Estimates for ideal, clean interfaces

Q: What does ML-predicted r²SCAN+rVV10 give for Li (110) [Im-3m] deposited on HfO2 (110) [Pca21] (remark: this method failed a lab check: work of separation)?
A: The separation work is 1.66 J m-2.

Task: estimate the ML-predicted r²SCAN+rVV10 result for FeNi (001) [P4/mmm] deposited on Hf5Te4 (100) [I4/m].
Answer: separation work 1.59 J m-2

Q: What does ML-predicted r²SCAN+rVV10 give for Gd2BiO2 (001) [I4/mmm] deposited on Cr5B3 (001) [I4/mcm]?
A: The separation work is 3.75 J m-2.

Q: What does ML-predicted r²SCAN+rVV10 give for PdCu3 (111) [Pm-3m] deposited on Al (111) [Fm-3m]?
A: The separation work is 3.28 J m-2.

Q: What does ML-predicted r²SCAN+rVV10 give for MnSb (10-10) [P63/mmc] deposited on Ir (110) [Fm-3m]?
A: The separation work is 3.54 J m-2.

Q: What does ML-predicted r²SCAN+rVV10 give for CdBr2 (0001) [P63mc] [4H polytype] deposited on Ge2As2Te5 (0001) [P-3m1]?
A: The separation work is 0.26 J m-2.

Task: estimate the ML-predicted r²SCAN+rVV10 result for C (0001) [P63/mmc] deposited on Nb2Se (001) [C2/m].
Answer: separation work 0.38 J m-2

Q: What does ML-predicted r²SCAN+rVV10 give for FeNi3 (110) [Pm-3m] deposited on Ni2Si (100) [Pnma]?
A: The separation work is 4.72 J m-2.

Q: What does ML-predicted r²SCAN+rVV10 give for an Ag (001)/C-terminated WC (0001) stack (remark: this method has passed no lab check, and failed one on pairs that react)?
A: The ideal work of separation (W_sep) is 2.57 J m-2.

Q: What does ML-predicted r²SCAN+rVV10 give for Sr2Ru3O10 (100) [C2/m] deposited on Cu (100) [Fm-3m]?
A: The separation work is 1.8 J m-2.

Q: What does ML-predicted r²SCAN+rVV10 give for Cr2AlC (0001) [P63/mmc] deposited on Sr4As2O (001) [I4/mmm] (remark: this method failed a lab check: work of separation)?
A: The separation work is 1.5 J m-2.

Task: estimate the ML-predicted r²SCAN+rVV10 result for Pd4S (100) [P-421c] deposited on Cr (110) [Im-3m].
Answer: separation work 3.96 J m-2

Task: estimate the ML-predicted r²SCAN+rVV10 result for Ho (10-10) [P63/mmc] deposited on Mo2B (101) [I4/mcm].
Answer: separation work 3.93 J m-2

Q: What does ML-predicted r²SCAN+rVV10 give for VIr3 (110) [Pm-3m] deposited on Ca3GeO (121) [Imma] (remark: this method failed a lab check: work of separation)?
A: The separation work is 2.65 J m-2.

Task: estimate the ML-predicted r²SCAN+rVV10 result for YCu5 (10-10) [P6/mmm] deposited on Ru5Si3 (010) [Pbam].
Answer: separation work 3.79 J m-2

Q: What does ML-predicted r²SCAN+rVV10 give for Ce(001) on MoO2(100) (tugarinovite structure) (remark: this method has passed no lab check, and failed one on pairs that react)?
A: The ideal work of separation (W_sep) is 2.96 J m-2.